Surrogate-model predictions for real and hypothetical materials (not simulated directly):

YGeO<sub>3</sub> (P-31m, no. 162) by ML-r2SCANh → formation energy -2.77 eV/atom
europium yttrium tantalum oxide (Eu<sub>3</sub>YTa<sub>12</sub>O<sub>36</sub>) (Cm, no. 8) by ML-HSE06 hybrid DFT → predicted band gap 3.11 eV
UCs<sub>2</sub>SBr<sub>5</sub> (I4mm, no. 107) by ML-HSE06 hybrid DFT → predicted band gap 2.78 eV
Cd2Pt2O7 (Fd-3m), (311) surface by an ML model of the study of adsorption in HSE06+D4 (starting from r2SCAN+rVV10's structures) → adsorption energy of CO by HSE06+D4 -2.15 eV
amorphous Ge–Se–S (21 at.% Ge, 54 at.% Se and 25 at.% S) by ML-r2SCAN meta-GGA (remark: a learned potential made the glass) → static dielectric constant 6.75
Y-Zn-In-Fe compound Y<sub>2</sub>ZnIn<sub>7</sub>Fe<sub>4</sub> (C2, no. 5) by ML-r2SCAN meta-GGA → formation energy -0.13 eV/atom
calcium zinc silicide (Ca<sub>3</sub>Zn<sub>2</sub>Si<sub>4</sub>) (C2/m, no. 12) by ML-r2SCAN meta-GGA → predicted band gap 0.00 eV
magnesium aluminum oxide (Mg<sub>2</sub>Al<sub>2</sub>O<sub>5</sub>) (Pna2<sub>1</sub>, no. 33), temperature: 300 by ML-r2SCAN meta-GGA → mean lattice thermal conductivity with one isotope of each element at 300 K by the Boltzmann equation in r2SCAN 8.8 W/(m K)
lutetium yttrium chloride (LuYCl<sub>6</sub>) (Fdd2, no. 43) by ML-r2SCAN and r2SCAN+rVV10 → electronic permittivity 2.83
indium phosphide (InP) (F-43m, no. 216), Ga substitutional on In by an ML model of the study of a defect (r2SCAN+rVV10, against HSE06's band edges, with one trapped carrier's self-interaction removed) (remark: further charges may be stable) → defect's formation energy in mid-gap, under the growth that favours it 0.05 eV
Pd<sub>5</sub>B<sub>2</sub> (100)/MgBr<sub>2</sub> (0001) interface by ML-r2SCAN+rVV10 with HSE06 band edges (remark: this method failed a lab check) → electron barrier 1.28 eV
Pb2ZrTiO6 (P4mm), Ti and Zr on each other's sites, charge: 0 by ML-r2SCAN meta-GGA → energy to exchange two nearby atoms -0.01 eV
Hg<sub>0.0625</sub>Cd<sub>0.1875</sub>Mg<sub>0.75</sub>Se–Al<sub>0.5625</sub>In<sub>0.4375</sub>As heterointerface on a (001) InP substrate by ML-HSE06+SOC (remark: this method failed a lab check) → hole barrier from the first layer into the second -1.15 eV
Cu-Cr compound CuCr (Pm-3m, no. 221), Cu<sub>i</sub> diffusion, path: the easiest by ML-r2SCAN on a learned potential's paths → migration barrier 0.12 eV
Rb2ZnSnSe4 (Fddd), Se on Rb's site by ML-r2SCAN with HSE06 band edges (remark: further charges may be stable) → transition level above valence band (0/-1) 1.21 eV
beryllium titanium oxide (Be<sub>2</sub>TiO<sub>4</sub>) (I4/mmm, no. 139) by ML-r2SCAN+rVV10 → bulk modulus 221 GPa
Ca-Cu-Al compound Ca<sub>2</sub>CuAl (P2/m, no. 10), (10-1) face by ML-r2SCAN+rVV10 → work function 2.75 eV
Hf-Pd-Ga compound HfPd<sub>6</sub>Ga (Pmc2<sub>1</sub>, no. 26) by ML-r2SCAN meta-GGA → predicted band gap 0.00 eV
NaScGe₂O₆ (C2/c), neutral O vacancy, oxygen chemical potential at its upper limit by ML-r2SCAN meta-GGA → formation energy 3.64 eV
amorphous Si78B14Hf8 oxide by ML-r2SCAN with HSE06's shift (remark: a learned potential made the glass; this method failed a lab check) → predicted Tauc gap 6.87 eV
amorphous Al-La-Y-O-N (cation ratio Al:La:Y = 46:41:13, N/(N+O) = 0.5) by ML-r2SCAN+rVV10 (remark: a learned potential made the glass) → Young's modulus 103 GPa
Er<sub>3</sub>Si<sub>5</sub>/F-terminated diamond (111) Schottky contact by ML-r2SCAN with HSE06 band edges (remark: this method failed a lab check; 4f levels left out) → electron barrier 0.70 eV
amorphous Hf-Y-La-O-N (cation ratio Hf:Y:La = 75:15:10, N/(N+O) = 0.11) by ML-r2SCAN+rVV10 (remark: a learned potential made the glass) → Young's modulus 135 GPa
actinium aluminum selenide (Ac<sub>3</sub>AlSe<sub>6</sub>) (Cmc2<sub>1</sub>, no. 36) by ML-r2SCAN+rVV10 → formation energy -2.02 eV/atom
amorphous Ba<sub>0.48</sub>Al<sub>0.43</sub>Hf<sub>0.09</sub>O<sub>x</sub> by ML-r2SCAN+rVV10 (remark: a learned potential made the glass) → formation energy -3.26 eV/atom
ZnRh<sub>2</sub>O<sub>4</sub> (111) covered by NaTlO<sub>2</sub> (10-14) by ML-r2SCAN+rVV10 with HSE06 band edges → valence offset (film less substrate) -0.91 eV
Fe-Ga compound Fe<sub>7</sub>Ga (P4/mmm, no. 123), (113) face by ML-RPBE → adsorption energy of S by RPBE -2.20 eV
Ti2Ta3Mo4 (P-3m1) by an ML model of the bands' velocities (r2SCAN, with PBEsol's spin-orbit correction) → plasma energy in r2SCAN 4.89 eV
ZrW<sub>2</sub> (110) grown on SrCuAs (0001), fit 2 by ML-r2SCAN+rVV10 (remark: this method failed a lab check) → work of separation 2.05 J/m²
Sb (0001) on a Hf-ended SrHfO<sub>3</sub> (101) substrate by ML-r2SCAN+rVV10 with HSE06 band edges → electron barrier 3.44 eV
β-Al0.5In0.25Ga1.25O3/β-Al0.75Ga1.25O3 on β-Al0.5Ga1.5O3(010) by an ML model of a dielectric-dependent hybrid+SOC (remark: this method failed a lab check) → electron barrier from the first layer into the second 0.60 eV
bcc Cr, Y at infinite dilution by ML-r2SCAN meta-GGA → heat of solution from its element 3.23 eV